Estimates for ideal, clean interfaces

Crystal	Theory	Remark	Result
Im-3m W(111)/Fd-3m YPt<sub>2</sub>(100) junction	ML-r²SCAN+rVV10	-	ideal work of separation (W<sub>sep</sub>) 4 J/m2
TiAl(101) on WSi2(110) (molybdenum disilicide structure)	ML-r²SCAN+rVV10	this method has passed no lab check, and failed one on pairs that react	separation work 3.7 J/m2
Fm-3m ScSe(100)/Pnma Ru<sub>2</sub>Si(001) junction	ML-r²SCAN+rVV10	-	ideal work of separation (W<sub>sep</sub>) 2.6 J/m2
P4<sub>2</sub>/mnm MoO<sub>2</sub>(100)/Pbcn W<sub>2</sub>C(010) junction	ML-r²SCAN+rVV10	-	ideal work of separation (W<sub>sep</sub>) 3.7 J/m2
interface between Au(001) and V-terminated V<sub>3</sub>Si(111)	ML-r²SCAN+rVV10	this method has passed no lab check, and failed one on pairs that react	separation work 3.6 J/m2
interface between Re(0001) and BaO-terminated BaSnO<sub>3</sub>(001)	ML-r²SCAN+rVV10	this method failed a lab check: a work of adhesion's change between two substrates	separation work 0.9 J/m2
P2<sub>1</sub>/c MoO<sub>2</sub>(10-1)/P-3m1 Li<sub>2</sub>CeP<sub>2</sub>(0001) junction	ML-r²SCAN+rVV10	this method failed a lab check: work of separation	ideal work of separation (W<sub>sep</sub>) 0.9 J/m2
Pm-3m FeNi<sub>3</sub>(110)/Cmc2<sub>1</sub> K<sub>2</sub>S<sub>3</sub>(100) junction	ML-r²SCAN+rVV10	this method failed a lab check: work of separation	ideal work of separation (W<sub>sep</sub>) 2 J/m2
Fd-3m LuIr2(100) on R-3m NaInSe2(10-14)	ML-r²SCAN+rVV10	this method failed a lab check: work of separation	ideal work of separation (W<sub>sep</sub>) 1.5 J/m2
R32 Ni<sub>3</sub>Se<sub>2</sub>(01-12)/F-43m CdSe(100) junction	ML-r²SCAN+rVV10	this method failed a lab check: work of separation	ideal work of separation (W<sub>sep</sub>) 1.2 J/m2
Fm-3m Th(111)/R-3m AgScO<sub>2</sub>(11-20) junction	ML-r²SCAN+rVV10	this method failed a lab check: work of separation	ideal work of separation (W<sub>sep</sub>) 3.1 J/m2
I4/mmm Sr<sub>4</sub>P<sub>2</sub>O(001)/Fm-3m RbBr(100) junction	ML-r²SCAN+rVV10	-	ideal work of separation (W<sub>sep</sub>) 0.7 J/m2
I4<sub>1</sub>md NbAs(001)/P2<sub>1</sub>/m Ir<sub>4</sub>Si<sub>5</sub>(100) junction	ML-r²SCAN+rVV10	-	ideal work of separation (W<sub>sep</sub>) 3.7 J/m2
Fm-3m Co2MnSi(110) on P42/mnm TiO2(101)	ML-r²SCAN+rVV10	this method failed a lab check: work of separation	ideal work of separation (W<sub>sep</sub>) 1.2 J/m2
interface between La(001) and SnO(001)	ML-r²SCAN+rVV10	this method failed a lab check: a work of adhesion's change between two substrates	separation work 0.9 J/m2
R-3 BaSnF6(11-20) on Pnma Cd2GeAs4(100)	ML-r²SCAN+rVV10	-	ideal work of separation (W<sub>sep</sub>) 0.3 J/m2
I4/mmm In(001)/R-3 Y<sub>6</sub>WO<sub>12</sub>(11-20) junction	ML-r²SCAN+rVV10	this method failed a lab check: work of separation	ideal work of separation (W<sub>sep</sub>) 0.8 J/m2
Pm-3m HoRh(111)/P6<sub>3</sub>/mmc MoTe<sub>2</sub>(0001) junction	ML-r²SCAN+rVV10	this method failed a lab check: work of separation	ideal work of separation (W<sub>sep</sub>) 1.3 J/m2
I4/mmm TiAl<sub>3</sub>(101)/P6<sub>3</sub>/mmc Co(10-10) junction	ML-r²SCAN+rVV10	-	ideal work of separation (W<sub>sep</sub>) 3.7 J/m2
I41/amd Mo2N(001) on Pm-3m PbTiO3(110)	ML-r²SCAN+rVV10	this method failed a lab check: work of separation	ideal work of separation (W<sub>sep</sub>) 2 J/m2
P6<sub>3</sub>/mmc NbSe<sub>2</sub>(0001)/Pnma Co<sub>2</sub>Si(100) junction	ML-r²SCAN+rVV10	-	ideal work of separation (W<sub>sep</sub>) 2.1 J/m2
R-3m Sr<sub>2</sub>NI(11-20)/R-3m CuGaO<sub>2</sub>(01-12) junction	ML-r²SCAN+rVV10	-	ideal work of separation (W<sub>sep</sub>) 1.2 J/m2
Fm-3m AgCl(100) on Pnma CaTiO3(010)	ML-r²SCAN+rVV10	-	ideal work of separation (W<sub>sep</sub>) 1.1 J/m2
I-42d AgInS<sub>2</sub>(110)/I-42d ZnSnAs<sub>2</sub>(110) junction	ML-r²SCAN+rVV10	-	ideal work of separation (W<sub>sep</sub>) 1.3 J/m2